These notes report only estimates from a machine-learned model of what the named methods would give, not calculations or measurements. Some random noise has been added.

In estimated HSE06, the cumulative binding energy associated with the Sn3AlV complex in Si (Fd-3m) (remark: all defects neutral) is 3.8 eV.
Modelling NiAl(110) bonded to SrO-ended cubic perovskite-type SrTiO3(001) with O at 0.44 monolayer coverage in between (remark: this method failed a lab check: a work of adhesion's change between two substrates) with estimated r2SCAN+rVV10, one finds that the work of separation (relaxed, with the impurity staying on whichever surface gives the lower energy) is about 1.4 J/m2.
The predicted interface segregation energy for substitutional As at an interface site in the amorphous Nb2O5/Si(001) stack (remark: an idealized interface; a learned potential made the glass), using estimated r2SCAN, is -0.7 eV.
Based on estimated r2SCAN, the relaxed work of adhesion for an interface holding B at 3/4 monolayer coverage between Sn(100) and LiTaO3(10-10) (lithium niobate structure) (remark: not checked against measurements) is estimated at 0.1 J/m².
Estimated HSE06 predicts the neutral-interstitial binding energy for the complex formed when an extra Mo atom between lattice sites joins the vacancy-dopant cluster Te2V in germanium to be 2.1 eV.
